Estimates from a network trained on simulations for possibly hypothetical materials:

crystal & space group & theory & result \\
\hline
Rb2LiLuP2 & P-421m & ML-r2SCAN+rVV10 & spin-orbit-corrected cohesive energy E_coh 3.44 eV/atom \\
ScTiCa2 intermetallic & #123 & ML-DFT-r2SCAN & optical dielectric constant (imaginary part, 633 nm) 12.7 \\
SnGe3Rh4Se4 & #164 & ML-DFT-r2SCAN & optical dielectric constant (imaginary part, 633 nm) 18.6 \\
CoWO3F2 & #63 & ML-r2SCAN+U & elastic modulus c33 177 GPa \\
ScTiGaGe2 (scandium titanium gallium germanide) & #119 & ML-DFT-r2SCAN & ε2^inter(1.5 eV) 23.6 \\
Ba3FFe2Nb2O12 & #1 & ML-r2SCAN+U & energy offset ΔE to the next same-spin valence band 0.115 eV \\
Cs2RbMg2F7 (cesium rubidium magnesium fluoride) & #1 & ML-r2SCAN shifted to the HSE06 gap & ideal PCE at 0.5 μm absorber thickness (direct transitions only) 0.1 % \\
RbNa2CsI4 (rubidium sodium cesium iodide) & #10 & ML-r2SCAN+rVV10 shifted to the HSE06 gap & absorption threshold for vertical transitions at α = 1 μm⁻¹ 4.72 eV \\